Surrogate-model predictions

Task: estimate the surrogate HSE06 result for a Fe dopant on a Hf site next to a N dopant on an O site in monoclinic hafnia [P21/c, no. 14] (remark: shallow levels aren't counted).
Answer: E(+4/+3) - E_VBM 0.61 eV

Q: What does ML-predicted HSE06 give for an In dopant on a Zr site next to a H interstitial defect in monoclinic zirconium dioxide (remark: shallow levels aren't counted)?
A: The E(+1/0) - E_VBM is 0.38 eV.

Q: What does ML-HSE06 give for a Ba dopant on a C site next to an In dopant on a Si site in 3C-silicon carbide [F-43m, no. 216] (remark: shallow levels aren't counted)?
A: The E(+2/+1) - E_VBM is 0.16 eV.

Task: estimate the surrogate HSE06 result for an As dopant on an Al site next to a Zn dopant on an Al site in alpha-aluminum oxide (remark: shallow levels aren't counted).
Answer: E_CBM - E(+1/-1) 3.78 eV